{"formula": "ScZrS₂", "sg": "Imm2", "xc": "ML-HSE06", "predicted E_g [eV]": 0.0}
{"formula": "FrVN₂", "sg": "Fd3̄m", "xc": "ML-GW (G0W0@HSE06)", "predicted E_g [eV]": 1.6}
{"formula": "TaO2Br", "sg": "Cmcm", "xc": "ML-HSE06", "predicted E_g [eV]": 2.8}
{"formula": "RbKSn₂S₃", "sg": "C2/m", "xc": "ML-DD-r2SCANH with spin-orbit coupling", "predicted E_g [eV]": 2.2}
{"formula": "Si₈H₆Te₂O₂", "sg": "P1̄", "xc": "ML-HSE06", "predicted E_g [eV]": 2.4}
{"formula": "InTi₄O₄", "sg": "C2/m", "xc": "ML-HSE06", "predicted E_g [eV]": 0.0}
{"formula": "Ca₃HfO₄F₂", "sg": "P2₁/m", "xc": "ML-HSE06", "predicted E_g [eV]": 5.5}
{"formula": "Co2PdSe6", "sg": "C2/m", "xc": "ML-HSE06", "predicted E_g [eV]": 0.0}
{"formula": "PbCrTeO₆", "sg": "C2", "xc": "ML-HSE06", "predicted E_g [eV]": 2.2}
{"formula": "RbTaP₂S₂O₆", "sg": "Amm2", "xc": "ML-HSE06", "predicted E_g [eV]": 3.4}
{"formula": "Be₃Fe₃Co₂P₃O₁₇", "sg": "P2", "xc": "ML-HSE06", "predicted E_g [eV]": 3.2}
{"formula": "Be2Ge2As3Sb", "sg": "C2", "xc": "ML-GW (G0W0@r2SCAN)", "predicted E_g [eV]": 1.1}
{"formula": "C₁₂H₈N₂MgO₈P", "sg": "P1̄", "xc": "ML-HSE06", "predicted E_g [eV]": 3.6}
{"formula": "ordered Ga₂.₅Al₇.₅O₁₃", "sg": "R3̄m", "xc": "ML-HSE06", "predicted E_g [eV]": 2.9}
{"formula": "CsAgCdCl4", "sg": "P21/m", "xc": "ML-HSE06", "predicted E_g [eV]": 4.0}
{"formula": "Fr4PoS", "sg": "P4/mmm", "xc": "ML-HSE06", "predicted E_g [eV]": 1.8}